Machine-learning estimates, not calculations

I41md NbP(103) on Fm-3m HfN(100) by ML-predicted r2SCAN+rVV10 -> work of separation (WoS) 2.4 J/m^2
P41212 TeO2(110) on C2/m In2Si2O7(010) by ML-predicted r2SCAN+rVV10 -> work of separation (WoS) 1 J/m^2